Calculated results with some random noise added

monoclinic HfO2, Ca on Hf's site next to interstitial H by approximate HSE06 (remark: the host may rearrange around Ca_Hf(0)) -> binding energy (positive if they attract) (between neutral defects) 4.58 eV
zinc-blende GaAs, Si_Ga substitutional defect as a nearest neighbour of B occupying one Ga site by approximate HSE06 -> binding energy (positive if they attract) (Fermi level at the conduction band's bottom) -0.3 eV
3C-SiC, substitutional Al on the Si sublattice next to O on the C site by approximate HSE06 -> binding energy (positive if they attract) (Al_Si(-1) + O_C(+2) → Al_Si–O_C(+1)) 1.72 eV
Hf0.5Zr0.5O2 in hafnia's polar orthorhombic form, with Hf and Zr in alternate (001) planes, C on O's site next to La on Hf's site by approximate HSE06 -> defect-pair binding energy for C_O(+2) + La_Hf(-1) → C_O–La_Hf(+1) 1.2 eV